{"compound": "Fe3Si(110)/InSb(110) stack", "method": "ML-r2SCAN+rVV10", "remark": "this method failed a lab check", "work per unit area to separate the interface into two free surfaces [J m-2]": 1.78}
{"compound": "ScAs(100)/FeF2(101) stack, lattice match 2", "method": "ML-r2SCAN+rVV10", "remark": "this method failed a lab check", "work per unit area to separate the interface into two free surfaces [J m-2]": 1.17}
{"compound": "CaTiO3(100)/SnO2(100) stack", "method": "ML-r2SCAN+rVV10", "remark": "this method failed a lab check", "work per unit area to separate the interface into two free surfaces [J m-2]": 1.82}
{"compound": "Nb3B4(001)/Pd2Si(10-10) stack", "method": "ML-r2SCAN+rVV10", "remark": "this method failed a lab check", "work per unit area to separate the interface into two free surfaces [J m-2]": 3.99}
{"compound": "P-31m SrSb2O6(10-11) on R-3c GaF3(10-14)", "method": "ML-r2SCAN+rVV10", "remark": "this method failed a lab check", "work per unit area to separate the interface into two free surfaces [J m-2]": 1.49}
{"compound": "I4/mcm W5Si3(100) on Fm-3m MgO(100)", "method": "ML-r2SCAN+rVV10", "remark": "this method failed a lab check", "work per unit area to separate the interface into two free surfaces [J m-2]": 1.03}
{"compound": "CaNb2O6(100)/Te(10-10) stack", "method": "ML-r2SCAN+rVV10", "remark": "this method failed a lab check", "work per unit area to separate the interface into two free surfaces [J m-2]": 0.52}
{"compound": "Pnma Sb2Se3(101) on Imma Zn2SnO4(010) [spinel (110)]", "method": "ML-r2SCAN+rVV10", "remark": "this method failed a lab check", "work per unit area to separate the interface into two free surfaces [J m-2]": 0.92}